Machine-learning estimates, not calculations

Crystal & Functional & Remark & Interface separation energy [J/m^2] \\
\hline
Pbca ZnAs(010) on F-43m ErNiSb(110) & estimated r2SCAN+rVV10 & - & 1.52 \\
trigonal Ta₂C(101̄0)/c-BN(111)B & estimated r2SCAN+rVV10 & this method failed a lab check: work of separation & 4.15 \\
Cmcm ScSi(111) on Fm-3m ThP(100) & estimated r2SCAN+rVV10 & - & 1.58 \\
Cmcm CaPtO3(001) on Pmc21 AlGaN2(010) [wurtzite (10-10)] & estimated r2SCAN+rVV10 & - & 1.83 \\